Estimated by a model fitted to DFT

When vacancy-mediated Sn_Zr (V_Zr partner) in charge state -4 in ZrO2 (tetragonal) is calculated with ML-estimated HSE06, the migration barrier is 3.02 eV.

When Sc migration by the interstitial mechanism in BeO (P63mc) (wurtzite, charge +3) is calculated with estimated HSE06, the rate-limiting migration barrier is 2.13 eV.

We ran ML-estimated r2SCAN on interstitial Cr atoms in the +1 charge state in HfO2 (monoclinic) and found that its long-range migration barrier is 2.92 eV.

We ran ML-r2SCAN on the +2 state of mobile interstitial O in AlN (P63mc) (wurtzite) and found that its migration enthalpy is 2.18 eV.

We ran surrogate r2SCAN on mobile interstitial Mn, q = 0 in Sc2O3 (Ia-3) (bixbyite) and found that its activation energy for migration is 0.82 eV.

We ran surrogate r2SCAN on In_int^+1 in LiTaO3 (R3c) (rhombohedral) and found that its migration enthalpy is 1.14 eV.

We ran estimated HSE06 on W_Y with a neighbouring V_Y in charge state 0 in rhombohedral YOF and found that its energy barrier for diffusion (excluding formation) is 3.5 eV.

When the Be_Ti–V_Ti complex in rock-salt TiN is calculated with ML-estimated r2SCAN, the migration enthalpy is 3.22 eV.

We ran ML-estimated r2SCAN on vacancy-mediated Ni_C (V_C partner) carrying total charge -2 in SiC (F-43m) (3C) and found that its migration barrier is 4.74 eV.

When Ge atom at an interstitial site with charge -2 in bulk hexagonal BN is calculated with ML-estimated r2SCAN, the migration enthalpy is 0.6 eV.

We ran ML-estimated r2SCAN on vacancy-assisted As on Ni sites (with V_Ni) in orthorhombic NiSi and found that its long-range migration barrier is 2.25 eV.

When migration of interstitial P in ZnO (P63mc) (wurtzite, charge -1) is calculated with surrogate r2SCAN, the activation energy for migration is 1.14 eV.

When the Se_N-V_N pair [+2] in Si3N4 (P63/m) (β-phase) is calculated with ML-predicted r2SCAN, the migration barrier is 5.12 eV.

We ran estimated r2SCAN on Nb-site I with an adjacent Nb vacancy in Nb (bcc) and found that its migration energy is 1.17 eV.

We ran estimated r2SCAN on B substituting Ga and migrating via a Ga vacancy, q = -1 in zinc-blende GaSb and found that its activation energy for migration is 2.06 eV.

When the -1 state of Al atom at an interstitial site in α-quartz SiO2 is calculated with estimated r2SCAN, the activation energy for migration is 1.47 eV.